## Ag$_{2}$CaGeS$_{4}$ (Pmc2$_{1}$)
ML-HSE06 results
predicted energy band gap: 2.25 eV